Machine-learning estimates, not calculations

P6₃/mmc MnSb(101̄0) grown on Fm3̄m KH(100) / surrogate r2SCAN+rVV10 (remark: this method failed a lab check: work of separation) / work of separation W_sep 0.46 J m⁻²
P-4m2 InGaP2(001) [zincblende (100)] on R-3m CuInO2(11-20) / surrogate r2SCAN+rVV10 / work of separation W_sep 1 J m⁻²
P2₁2₁2₁ KAs(001) grown on Cmce P(010) / surrogate r2SCAN+rVV10 / work of separation W_sep 0.4 J m⁻²
AgMg(110) on top of Ti-terminated Ti₅Si₃(101̄1) / surrogate r2SCAN+rVV10 (remark: this method has passed no lab check, and failed one on pairs that react) / work of separation W_sep 2.32 J m⁻²
Pm3̄m TiIr₃(100) grown on Pnma SrRuO₃(010) / surrogate r2SCAN+rVV10 / work of separation W_sep 5.03 J m⁻²
Li(110) on top of Ta-terminated ε-TaN-type TaN(0001) / surrogate r2SCAN+rVV10 (remark: this method has passed no lab check, and failed one on pairs that react) / work of separation W_sep 2.91 J m⁻²
Al₃Sc(111) on top of Si-terminated Mo₃Si(110) / surrogate r2SCAN+rVV10 (remark: this method has passed no lab check, and failed one on pairs that react) / work of separation W_sep 2.74 J m⁻²
I4/mcm Ni₂B(101) grown on Fd3̄m TiW(100) [bcc (100)] / surrogate r2SCAN+rVV10 / work of separation W_sep 5.16 J m⁻²
Pnma LaLuO₃(001) grown on Ia3̄ Mg₃P₂(110) / surrogate r2SCAN+rVV10 / work of separation W_sep 1.83 J m⁻²
P6/mmm LaZn₅(0001) grown on Fm3̄m Ag(100) / surrogate r2SCAN+rVV10 / work of separation W_sep 2.31 J m⁻²
I4/mmm Y₂BiO₂(001) grown on C2/m TiO(201̄) / surrogate r2SCAN+rVV10 / work of separation W_sep 1.85 J m⁻²
P4/mmm SrNb₄O₆(001) grown on Fddd Ag₂SO₄(001) / surrogate r2SCAN+rVV10 (remark: this method failed a lab check: work of separation) / work of separation W_sep 1.4 J m⁻²
P6₃/mmc Hf(101̄0) grown on R3m Sb₂TeSe₂(0001) / surrogate r2SCAN+rVV10 (remark: this method failed a lab check: work of separation) / work of separation W_sep 2.41 J m⁻²
Pnnm InS(010) grown on R3m InGaZnO₄(112̄0) / surrogate r2SCAN+rVV10 / work of separation W_sep 1.57 J m⁻²
I4/mcm Ta5Si3(101) on R-3c InF3(01-12) / surrogate r2SCAN+rVV10 (remark: this method failed a lab check: work of separation) / work of separation W_sep 2 J m⁻²
Pm3̄m MgAu(111) grown on P3̄c1 Mg₄Ta₂O₉(0001) / surrogate r2SCAN+rVV10 (remark: this method failed a lab check: work of separation) / work of separation W_sep 0.95 J m⁻²
Pnma GdScO₃(100) grown on Pmc2₁ AlGaN₂(100) [wurtzite (11-20)] / surrogate r2SCAN+rVV10 / work of separation W_sep 2.35 J m⁻²
P6₃mc BeO(101̄0) grown on R3̄c TeO₃(112̄0) / surrogate r2SCAN+rVV10 / work of separation W_sep 1.39 J m⁻²
P6₃/mcm Sc₅Si₃(0001) grown on P6₃/m PrBr₃(101̄0) / surrogate r2SCAN+rVV10 (remark: this method failed a lab check: work of separation) / work of separation W_sep 0.95 J m⁻²
Fm-3m Ni(100) on I4/mmm In(001) / surrogate r2SCAN+rVV10 / work of separation W_sep 2.81 J m⁻²
I4/m Nb5Te4(110) on I4/mcm Mo2B(211) / surrogate r2SCAN+rVV10 / work of separation W_sep 2.08 J m⁻²
P63/mmc Nb2AlC(0001) on Fd-3m NdMg2(111) / surrogate r2SCAN+rVV10 / work of separation W_sep 3.06 J m⁻²
Pm-3m ThTe(111) on Pm-3m PrMg(110) / surrogate r2SCAN+rVV10 / work of separation W_sep 1.55 J m⁻²
Pm-3m Sc3InN(110) on I41/amd Sn(100) / surrogate r2SCAN+rVV10 / work of separation W_sep 1.94 J m⁻²
Pnma HfSi(001) grown on Cmcm YSi(111) / surrogate r2SCAN+rVV10 / work of separation W_sep 2.1 J m⁻²
P6₃/mmc Ti₂GaC(0001) grown on C2/m Nb₆C₅(111̄) / surrogate r2SCAN+rVV10 / work of separation W_sep 4.04 J m⁻²
Fd-3m LaRu2(100) on P63/mmc Ho(10-10) / surrogate r2SCAN+rVV10 / work of separation W_sep 3.53 J m⁻²
Pm-3m Sc3InN(100) on P6/mmm LaGa2(0001) / surrogate r2SCAN+rVV10 / work of separation W_sep 2.44 J m⁻²
P6₂22 TaGe₂(101̄1) grown on P6̄m2 ZrTe(101̄0) / surrogate r2SCAN+rVV10 / work of separation W_sep 0.96 J m⁻²
Pm3̄m Ti₃InN(111) grown on Pm3̄m PdCu₃(111) / surrogate r2SCAN+rVV10 / work of separation W_sep 3.61 J m⁻²
Pm-3m FeCo(110) on P4/mbm V3B2(201) / surrogate r2SCAN+rVV10 / work of separation W_sep 5.36 J m⁻²
Pm3̄m Sr₃BiN(110) grown on Fm3̄m BaF₂(110) / surrogate r2SCAN+rVV10 / work of separation W_sep 0.72 J m⁻²